a-Be0.5Zr0.5O1.09N0.27 in contact with GaN; ML-r²SCAN with hybrid band edges (remark: a learned potential made the glass; this method failed a lab check); electron barrier: 1.2 eV
V2InO5 (P21); ML-r2SCAN; formation energy: -2.4 eV per atom
CoCdLi2F6 (R3); ML-r²SCAN+U; hole mass: 24 m_e
Au8SbO32As7 (C2), O-site vacancy, in the growth environment that most promotes this defect; ML-r²SCAN with HSE06 band edges (remark: further charges may be stable); formation energy with Fermi level in mid gap: 1.0 eV